Approximate values: calculated results with some random noise added.

Turning to InGaZnO₄ (112̄0) (R3m) with a RbHoS₂ (101̄4) (R3̄m) overlayer, the approximate r2SCAN+rVV10 interfacial work of separation amounts to 1.5 J/m2.
Approximate r2SCAN+rVV10 | P4/mbm Nb3Si2(100) on P63/mmc NiAs(10-10) | interfacial work of separation | 3.17 J/m2
The entry for BiTaO₄ (110) (Pnna) with a Cu (111) (Fm3̄m) overlayer (remark: this method failed a lab check: work of separation) records the approximate r2SCAN+rVV10 interfacial work of separation as 1.08 J/m2.
The approximate r2SCAN+rVV10 result for the interfacial work of separation of the NiAl (110)/La₂SiO₅ (100) interface (remark: this method failed its lab check) is 0.9 J/m2.
The approximate r2SCAN+rVV10 number for the interfacial work of separation of Pm-3m RuAl(110) on Pbcn W2C(010) is 5.00 J/m2.
Checked the approximate r2SCAN+rVV10 interfacial work of separation for the CuAu (101)/RuB₂ (210) interface and got 2.81 J/m2.
Turning to Fm-3m HfN(100) on Pmmm KAuO2(001) (remark: this method failed a lab check: work of separation), the approximate r2SCAN+rVV10 interfacial work of separation amounts to about 0.9 J/m2.
The predicted interfacial work of separation for Cc Cu2GeS3(010) on F-43m InP(110), using approximate r2SCAN+rVV10, is about 0.18 J/m2.
With approximate r2SCAN+rVV10, the interfacial work of separation for the Bi (0001)/C49-structured TiSi₂ (010) interface is 0.89 J/m2.
Method: approximate r2SCAN+rVV10; property: interfacial work of separation; structure: SiO₂ (100) (P4₁2₁2) with a NbO (110) (Pm3̄m) overlayer (remark: this method failed a lab check: work of separation); value: about 2.10 J/m2.
For the Ag (111)/BeO (101̄0) interface (remark: this method failed a lab check: a work of adhesion's change between two substrates), approximate r2SCAN+rVV10 gives the interfacial work of separation as about 0.4 J/m2.
Applied to GeTe (111) (Fm3̄m) with a Fe₂O₃ (0001) (R3̄c) overlayer, approximate r2SCAN+rVV10 gives the interfacial work of separation as 0.90 J/m2.
Based on approximate r2SCAN+rVV10, the interfacial work of separation for FeAl₆ (001) (Cmcm) with an Ir₄Si₅ (101̄) (P2₁/m) overlayer is estimated at about 3.3 J/m2.
The value we adopt for the approximate r2SCAN+rVV10 interfacial work of separation of the CuZn (110)/V-terminated V₃Si (111) interface is 3.92 J/m2.
